Machine-learning estimates for known or invented materials (not simulated directly).

NaNdZnWO6 [#4] by ML-DFT-r2SCAN -> formation energy -2.58 eV per atom
GdBiO2Se [#141] by ML-DFT-HSE06 -> formation energy -2.08 eV per atom